According to ML-r2SCAN+rVV10 with HSE06 band edges, WSe2(0001) [P63/mmc] with a CsS(010) [Immm] overlayer has a valence band offset Ev(CsS) − Ev(WSe2) of 0.54 eV.
According to ML-r2SCAN+rVV10 with HSE06 band edges, SrAu2O4(110) [I41/a] with a GaN(11-20) [P63mc] overlayer has a valence band offset Ev(GaN) − Ev(SrAu2O4) of 0.53 eV.
At the ML-r2SCAN+rVV10 with HSE06 band edges level, BaO2(001) [I4/mmm] with a CuRhO2(01-12) [R-3m] overlayer shows a valence band offset Ev(CuRhO2) − Ev(BaO2) of 0.86 eV.
According to ML-r2SCAN+rVV10 with HSE06 band edges, Pnma CaTiO3(010) on R-3c Al2O3(01-12) has a valence band offset Ev(CaTiO3) − Ev(Al2O3) of 0.35 eV.
At the ML-r2SCAN+rVV10 with HSE06 band edges level, Cmcm Ta3N5(110) on R-3c HoGaO3(01-12) (remark: 4f levels left out) shows a valence band offset Ev(Ta3N5) − Ev(HoGaO3) of 1.82 eV.
According to ML-r2SCAN+rVV10 with HSE06 band edges, ZnWO4(010) [P2/c] with a GaF3(01-12) [R-3c] overlayer has a valence band offset Ev(GaF3) − Ev(ZnWO4) of -2.91 eV.
According to ML-r2SCAN+rVV10 with HSE06 band edges, GaN(110) [F-43m] with a CaO2H2(0001) [P-3m1] overlayer has a valence band offset Ev(CaO2H2) − Ev(GaN) of -2.25 eV.
At the ML-r2SCAN+rVV10 with HSE06 band edges level, Ba4Ta2O9(0001) [P63/m] with a CrI3(0001) [R-3] overlayer shows a valence band offset Ev(CrI3) − Ev(Ba4Ta2O9) of -0.53 eV.
At the ML-r2SCAN+rVV10 with HSE06 band edges level, R-3m Bi2Te3(0001) on Pnma SrCaGe(100) shows a valence band offset Ev(Bi2Te3) − Ev(SrCaGe) of -0.89 eV.
According to ML-r2SCAN+rVV10 with HSE06 band edges, Cmcm MgTi2O5(001) on P63mc CdSe(10-10) has a valence band offset Ev(MgTi2O5) − Ev(CdSe) of -1.72 eV.
At the ML-r2SCAN+rVV10 with HSE06 band edges level, PbZrO3(001) [Pbam] with a SnO(001) [P4/nmm] overlayer, lattice match 2 shows a valence band offset Ev(SnO) − Ev(PbZrO3) of 1.41 eV.
At the ML-r2SCAN+rVV10 with HSE06 band edges level, CaF2(110) [Fm-3m] with an InBr(110) [Cmcm] overlayer shows a valence band offset Ev(InBr) − Ev(CaF2) of 5.18 eV.
According to ML-r2SCAN+rVV10 with HSE06 band edges, R-3m SrZrN2(10-14) on I41/a SrWO4(001) has a valence band offset Ev(SrZrN2) − Ev(SrWO4) of 4.11 eV.
At the ML-r2SCAN+rVV10 with HSE06 band edges level, SnSe(100) [Pnma] with a ScAlN2(010) [Pmc21] [wurtzite (10-10)] overlayer shows a valence band offset Ev(ScAlN2) − Ev(SnSe) of -1.38 eV.
According to ML-r2SCAN+rVV10 with HSE06 band edges, SiO2(10-10) [P3221] with a RbF(100) [Fm-3m] overlayer has a valence band offset Ev(RbF) − Ev(SiO2) of 0.14 eV.
At the ML-r2SCAN+rVV10 with HSE06 band edges level, GeS(100) [Pnma] with a CdCl2(0001) [R-3m] overlayer shows a valence band offset Ev(CdCl2) − Ev(GeS) of -3.70 eV.